Machine-learning estimates, not calculations

ML-estimated HSE06 gives the As<sub>N</sub>–Y<sub>Ga</sub> center in gallium(III) nitride an E<sub>b</sub> for As<sub>N</sub><sup>+1</sup> + Y<sub>Ga</sub><sup>0</sup> + 3 h⁺ → (As<sub>N</sub>–Y<sub>Ga</sub>)<sup>+4</sup> (positive means attraction) of 0.01 eV. ML-r2SCAN predicts that migration of the Mn interstitial in cubic scandium(III) oxide [No. 206] (bixbyite, 3+ charge state) has a migration barrier of 1.26 eV. ML-HSE06 gives the La<sub>Hf</sub>–K<sub>i</sub> center in zircon-type hafnium orthosilicate (remark: shallow levels aren't counted) a (+1/+2) charge transition level above the VBM of 0.02 eV. ML-estimated HSE06 predicts that As migration by the vacancy mechanism in AlN [P63mc] (wurtzite, on N's site, paired with a vacancy of N, charge -1) has a migration barrier of 4.96 eV. estimated HSE06 predicts that the As<sub>O</sub>–Cl<sub>i</sub> center in rutile germanium oxide [No. 136] (remark: shallow levels aren't counted) has a (0/+1) charge transition level above the VBM of 1.87 eV. ML-HSE06 predicts that the La<sub>Ce</sub>–V<sub>O</sub> center in cubic cerium(IV) oxide (remark: shallow levels aren't counted) has a (0/+1) charge transition level above the VBM of 2.95 eV. surrogate HSE06 gives the Mn<sub>Al</sub>–Mo<sub>Al</sub> center in alpha-aluminium oxide an E<sub>b</sub> for Mn<sub>Al</sub><sup>-1</sup> + Mo<sub>Al</sub><sup>0</sup> → (Mn<sub>Al</sub>–Mo<sub>Al</sub>)<sup>-1</sup> (positive means attraction) of 0.49 eV. ML-predicted HSE06 gives migration of the Al interstitial in cubic SiGe [No. 216] (ordered zinc-blende, 3+ charge state) a migration barrier of 1.12 eV.